Calculated results with some random noise added

[approximate HSE06] wurtzite GaN (P63mc), Al on Ga's site next to interstitial Ga (remark: Al_Ga–Ga_i(+3) has rearranged away from the named sites): Eb (energy released on pairing) for Al_Ga× + Ga_i••• → (Al_Ga-Ga_i)••• = 0.63 eV
[approximate HSE06] sapphire (Al2O3), Hf_Al–v_Al pair (remark: the host may rearrange around v_Al(+1); v_Al can rearrange into a lower defect): Eb (energy released on pairing) for Hf_Al• + v_Al• → (Hf_Al-v_Al)•• = -0.14 eV
[approximate HSE06] AlN, H_i–N_i pair: Eb (energy released on pairing) for Fermi energy at the valence band edge = -1.17 eV
[approximate HSE06] diamond cubic Si (Fd-3m), Se on Si's site next to a vacancy of Si: Eb (energy released on pairing) for Se_Si• + v_Si′ → (Se_Si-v_Si)× = 2.78 eV